Sc2WN4 [Cmmm], (201) surface; ML-r2SCAN; Ead of N using r²SCAN: 1.21 eV
As4Ni25Si6Tb2 (1 1 0) surface [Cm, monoclinic]; an ML model of the study of adsorption in HSE06+D4 (starting from r2SCAN's structures); HSE06+D4 adsorption energy of oxygen: -0.79 eV
Ni3Ir intermetallic [P63/mmc, hexagonal], (10-10) face; ML-r2SCAN; r2SCAN Ead(H2O): -0.58 eV
Nb3Ge (niobium-germanium) [I-4, tetragonal], (1 1 0) face; ML-r2SCAN; Ead of O using r²SCAN: -2.37 eV